Bi2Ni2Sr has an ML-estimated Debye temperature θ_D of 233 K.